Crystal & Functional & Remark & Formation energy [eV per atom] \\
\hline
melt-quenched amorphous Si$_{0.77}$Ta$_{0.12}$Mg$_{0.11}$O$_{1.3}$N$_{0.43}$ & ML-DFT-r2SCAN & a learned potential made the glass & -2.4 \\
melt-quenched amorphous Si$_{0.72}$Al$_{0.28}$O$_{1.35}$N$_{0.34}$ & ML-DFT-r2SCAN & a learned potential made the glass & -2.5 \\
melt-quenched amorphous Se$_{48}$Te$_{17}$Sb$_{13}$Ge$_{13}$Si$_9$ & ML-r2SCAN+D3 & a learned potential made the glass & -0.2 \\
amorphous Si61Y39 oxynitride with 38% N & ML-DFT-r2SCAN & a learned potential made the glass & -2.5 \\
melt-quenched amorphous La$_2$O$_3$/TiO$_2$-doped SiO$_2$ (12.4 mol% La$_2$O$_3$ and 4.5 mol% TiO$_2$) & ML-DFT-r2SCAN & a learned potential made the glass & -3.1 \\
melt-quenched amorphous Al$_2$O$_3$-SiO$_2$-MgO (36.1 mol% Al$_2$O$_3$ and 25.9 mol% MgO, balance SiO$_2$) & ML-DFT-r2SCAN & a learned potential made the glass & -3.0 \\
amorphous Si64Al27Y9 oxynitride with 6% N & ML-DFT-r2SCAN & a learned potential made the glass & -2.9 \\
melt-quenched amorphous Te$_{46}$S$_{23}$Sn$_{21}$Si$_{10}$ & ML-r2SCAN+D3 & a learned potential made the glass & -0.2 \\
amorphous Si72Ti28 oxide & ML-DFT-r2SCAN & a learned potential made the glass & -2.9 \\
amorphous Ta62Si38 oxynitride with 8% N & ML-DFT-r2SCAN & a learned potential made the glass & -2.7 \\
melt-quenched amorphous Te$_{39}$As$_{38}$Sb$_{17}$Se$_6$ & ML-r2SCAN+D3 & a learned potential made the glass & 0.1 \\
melt-quenched amorphous S$_{38}$As$_{27}$Ge$_{20}$Se$_{15}$ & ML-r2SCAN+D3 & a learned potential made the glass & -0.1 \\
amorphous Al50Ga50 oxide & ML-DFT-r2SCAN & a learned potential made the glass & -2.7 \\
melt-quenched amorphous Ge$_{49}$Te$_{44}$S$_7$ & ML-r2SCAN+D3 & a learned potential made the glass & 0.0 \\
amorphous Al55Ti36Si9 oxide & ML-DFT-r2SCAN & a learned potential made the glass & -3.1 \\
amorphous La54As46 oxynitride with 38% N & ML-DFT-r2SCAN & a learned potential made the glass & -2.2 \\